Cu2Be3O4 (R-3m) | ML-r2SCAN+U shifted to the HSE06 gap | real part of the refractive index at 589 nm with the electric field perpendicular to c: 2.22
Er2FeSi2 (C2/m) | ML-r2SCAN meta-GGA | highest plasma frequency ωp in any direction: 1.39 eV